Output of a DFT surrogate for known or invented materials.

Crystal  Space group  Functional  Remark  Result
C8H11Br2N3O4  P-1  ML-r2SCAN+rVV10  -  hole effective mass 7.6 m_0
amorphous Si0.79Ti0.21O2  -  ML-HSE  a learned potential made the glass  predicted band gap E_g including band-tail states 5.10 eV
Lu3Sc2Ga3O12  Ia-3d  ML-HSE  -  predicted bandgap 5.43 eV
CaLaRhO4  No. 107  ML-r²SCAN  -  shear elastic modulus 70 GPa